{"formula": "Cs8Tl12Sn5Te15", "sg": "No. 2", "case": "(2 -1 1) facet", "xc": "ML-r²SCAN", "ionization potential [eV]": 3.80}
{"formula": "As2O5", "sg": "No. 12", "case": "As-site Ge", "xc": "an ML model of the study of a defect (r2SCAN+rVV10, against HSE06's band edges)", "remark": "further charges may be stable", "defect's formation energy in mid-gap, under the growth that favours it [eV]": 1.45}
{"formula": "LuSbSe3", "sg": "No. 166", "case": "(01-18) facet", "xc": "ML-r2SCAN+rVV10", "ionization potential [eV]": 5.22}
{"formula": "Rb2LiInBr6", "sg": "Fm-3m", "xc": "ML-r2SCAN+rVV10", "mean electron effective mass [electron masses]": 0.37}
{"formula": "CaWO4", "sg": "No. 15", "case": "(0 0 1) facet, from the bulk band edges", "xc": "ML-HSE06", "ionization potential [eV]": 8.56}
{"formula": "Zn0.5625Mg0.4375Se0.9375Te0.0625/In0.3125Al0.6875As0.9375Sb0.0625 interface on InP(001)", "xc": "ML-HSE06 with spin–orbit coupling", "remark": "this method failed a lab check", "hole barrier from the first layer into the second [eV]": -0.93}
{"formula": "cubic Fe(110)/cubic KNbO3(100) interface", "xc": "ML-r2SCAN+rVV10 with HSE06 band edges", "remark": "this method failed a lab check", "electron barrier [eV]": -0.12}
{"formula": "K2LiCdBr5", "sg": "Cmc21", "xc": "ML-HSE06", "estimated band gap [eV]": 4.17}
{"formula": "Ta9VO25", "sg": "No. 82", "xc": "ML-G0W0 with spin-orbit coupling", "estimated band gap [eV]": 4.35}
{"formula": "ZrCu5/β-Ga2O3(001)", "xc": "ML-r2SCAN with HSE06 band edges", "remark": "this method failed a lab check", "electron barrier [eV]": 0.08}
{"formula": "Nb5Pd4Au", "sg": "No. 123", "case": "Pd–Au antisite pair, charge: 0", "xc": "ML-r²SCAN", "energy to exchange two nearby atoms [eV]": -0.07}
{"formula": "orthorhombic PtGe(101)/rhombohedral RbErO2(0001) interface", "xc": "ML-r2SCAN+rVV10 with HSE06 band edges", "remark": "this method failed a lab check; 4f levels left out", "electron barrier [eV]": 4.40}